At the ML model of a dielectric-dependent hybrid + spin-orbit coupling level, the β-Ga₂O₃/β-In₀.₅Al₀.₅GaO₃ heterojunction, strained to β-Al₀.₅Ga₁.₅O₃ (010) (remark: this method failed a lab check) shows a conduction band offset ΔEc (positive if lower in β-Ga₂O₃) of -0.2 eV.
According to ML-r²SCAN+rVV10 with HSE06 band edges, Ge vacancy in NaGeSi2As3 (P63/m) (remark: further charges may be stable) has a (0/-) defect level above the top of the valence band of 1.1 eV.
At the ML-rev-vdW-DF2 level, orthorhombic HfGeTe₄ (Cmc2₁, #36) shows an estimated E_gap of 0.2 eV.
According to ML-DFT-r2SCAN, tetragonal intermetallic Zr₇Al (I4/mmm, #139) has a shear modulus μ of 36 GPa.
At the ML-DFT-r2SCAN level, the (202̄1) surface of hexagonal Hf₂CAs (P6₃/mmc, #194) shows a γ_surf of 1.8 J/m^2.
At the ML-DFT-r2SCAN level, the a-SiO₂/a-HfO₂ heterostructure with a ternary oxide interlayer of 75 cation% Ba and 25 cation% Be (remark: a learned potential made the glass; this method failed a lab check; the HfO2 is largely crystalline) shows a Vth change of -1.16 V.
At the ML-DFT-r2SCAN level, Na4GdTlBi2O8 (P-1) shows an estimated E_gap of 1.5 eV.
According to ML-BEEF-vdW, on RPBE's structures, the (105) surface of tetragonal GaSi₂Sb (I4̄2d, #122) has an O adsorption energy (BEEF-vdW) of -1.0 eV.
According to ML-DFT-r2SCAN, orthorhombic Sr₃AlO₃I₃ (Pnma, #62) has a shear modulus μ of 15 GPa.
According to ML-r²SCAN+rVV10, the (112̄) surface of monoclinic BaAlTlSeS₃ (Pc, #7) has an ionization potential (IP) of 5.7 eV.
According to ML-r²SCAN+rVV10 with HSE06 band edges, the Nb_Ti defect in orthorhombic barium titanium sulfide Ba₂TiS₄ (Pnma, #62) (in the growth regime where the defect forms most readily) (remark: further charges may be stable) has a formation energy for EF in the middle of the band gap of 0.2 eV.
According to ML-DFT-r2SCAN, monoclinic Ag₂HgSiSe₂S₂ (C2, #5) has an estimated E_gap of 0.8 eV.
According to ML-r²SCAN+rVV10, P4/nmm AcOBr(001) on Fd-3m ZnAl2O4(110) (remark: this method failed a lab check) has a work of separation W_sep of 0.7 J/m^2.
According to ML-r²SCAN+rVV10, orthorhombic magnesium cadmium selenide MgCdSe₄ (F222, #22) has an incompressibility of 43 GPa.
According to ML-DFT-r2SCAN, the (210) surface of cubic lithium zinc antimonide Li₂ZnSb (F4̄3m, #216) has a γ_surf of 0.4 J/m^2.
At the ML-DFT-r2SCAN level, Si–Y–O–N glass (31.8 at.% Si, 5.2 at.% Y, 46.7 at.% O and 16.4 at.% N) (remark: a learned potential made the glass) shows an estimated band gap including tail states of 3.7 eV.
At the ML-DFT-r2SCAN level, Sb in Cu at 800 K shows a free energy of solute segregation to grain boundaries of -0.7 eV.
At the ML-DFT-HSE06 level, orthorhombic Rb₂Sc₄Si₉O₂₅ (P2₁2₁2₁, #19) shows an optical dielectric constant of 2.6.
At the ML-r²SCAN+rVV10 level, bilayer TeBr2 (remark: this method failed a lab check) shows an ideal work of separation of 0.21 J/m^2.
According to ML-r²SCAN+rVV10, monoclinic dimethylammonium trichlorocuprate (C2/c, #15) has an incompressibility of 17 GPa.
According to ML-DFT-r2SCAN, tetragonal BaZn₁₇SnSe₄S₁₆ (I4̄2m, #121) has an estimated E_gap of 1.7 eV.
At the ML-r²SCAN+rVV10 level, Zr₁₉.₂Na₉Si₇Zn₃.₉O₆₀.₉ glass (remark: a learned potential made the glass) shows a formation energy per atom of -3.1 eV atom⁻¹.
According to ML-r²SCAN+rVV10, cubic SrLa₃Zr₃P₄N (Pm3̄m, #221) has an incompressibility of 96 GPa.
According to ML-r²SCAN+rVV10, CuAu(101) on MgF2(110) (rutile structure) (remark: this method failed a lab check) has a work of separation W_sep of 0.5 J/m^2.
At the ML-DD-RSH-CAM level, the P_S defect in stannite-type copper magnesium tin sulfide (remark: further charges may be stable) shows a (0/-) defect level above the top of the valence band of 1.5 eV.
According to ML-r²SCAN+rVV10, Ga3SbAs2 (C2) has an effective mass (holes) of 0.32 m_0.
According to ML-DFT-HSE06, monoclinic strontium magnesium tantalum oxide Sr₁₁MgTa₈O₃₂ (P2, #3) has an estimated E_gap of 5.0 eV.
According to ML-r²SCAN+rVV10, germanium(110) [Fd3̄m] with a lanthanum oxide (011̄1) [P3̄m1] overlayer (remark: this method failed a lab check) has a work of separation W_sep of 1.0 J/m^2.
According to ML-r²SCAN+rVV10, amorphous Hf77Pb23 oxynitride with 29% N (remark: a learned potential made the glass) has a formation energy per atom of -2.7 eV atom⁻¹.
According to ML-DFT-r2SCAN, the (110) surface of LiMgSb (F-43m) has an ionization potential (IP) of 4.6 eV.
According to ML-r²SCAN+rVV10 with HSE06 band edges, La₂BiO₂(101) [I4/mmm] deposited on strontium pyroniobate (010) [Cmc2₁] (remark: this method failed a lab check) has a ΦBn of 0.0 eV.
At the ML-DFT-HSE06 level, Ge–Al–Ti–O–N glass (30.1 at.% Ge, 4.5 at.% Al, 2.6 at.% Ti, 43.9 at.% O and 18.8 at.% N) (remark: a learned potential made the glass) shows an estimated band gap including tail states of 3.4 eV.